AlSc$_{2}$Si (space group Amm2) by ML-DFT-r2SCAN → cohesive energy 4.7 eV/atom
Ca$_{2}$Nb$_{2}$O$_{7}$ (space group Imma) by ML-DFT-r2SCAN → cohesive energy 6.6 eV/atom